Values estimated by a neural network for possibly hypothetical materials (not simulated directly)

Calculations on amorphous lanthanum silicon aluminum oxide (La<sub>0.42</sub>Si<sub>0.3</sub>Al<sub>0.28</sub>O<sub>1.65</sub>) with ML-r2SCAN (remark: a learned potential made the glass) yield a static dielectric constant of 14. With ML-r2SCAN, we obtain for amorphous In34Zr28Ti28Ge10 oxide (remark: a learned potential made the glass) a static dielectric constant of 20. Calculations on a-Ta-Zn-O (cation ratio Ta:Zn = 83:17) with ML-r2SCAN (remark: a learned potential made the glass) yield a static dielectric constant of 19. With ML-r2SCAN, we obtain for amorphous Hf54Al46 oxynitride with 20% N (remark: a learned potential made the glass) a static dielectric constant of 16. Calculations on amorphous tantalum lanthanum hafnium tungsten oxide (Ta<sub>0.44</sub>La<sub>0.38</sub>Hf<sub>0.15</sub>W<sub>0.03</sub>O<sub>2.06</sub>) with ML-r2SCAN (remark: a learned potential made the glass) yield a static dielectric constant of 20. Calculations on a-Se-Ti-Ge (19 at.% Ti and 4 at.% Ge, balance Se) with ML-r2SCAN (remark: a learned potential made the glass) yield a static dielectric constant of 13. With ML-r2SCAN, we obtain for amorphous zirconium lanthanum barium oxide (Zr<sub>0.51</sub>La<sub>0.41</sub>Ba<sub>0.08</sub>O<sub>1.715</sub>) (remark: a learned potential made the glass) a static dielectric constant of 23. With ML-r2SCAN, we obtain for amorphous Si61H16N13C10 at 2.040 g/cm³ (remark: a learned potential made the glass) a static dielectric constant of 12. With ML-r2SCAN, we obtain for amorphous boron lithium hafnium oxide (B<sub>0.65</sub>Li<sub>0.28</sub>Hf<sub>0.07</sub>O<sub>1.255</sub>) (remark: a learned potential made the glass) a static dielectric constant of 6.0. With ML-r2SCAN, we obtain for a-Zr-Al-Ti-O (cation ratio Zr:Al:Ti = 82:10:8) (remark: a learned potential made the glass) a static dielectric constant of 23. With ML-r2SCAN, we obtain for a-(Te<sub>0.55</sub>Si<sub>0.37</sub>Ge<sub>0.08</sub>)O<sub>2</sub> (remark: a learned potential made the glass) a static dielectric constant of 12. With ML-r2SCAN, we obtain for amorphous Si61Al15Mg13B11 oxynitride with 47% N (remark: a learned potential made the glass) a static dielectric constant of 7.3.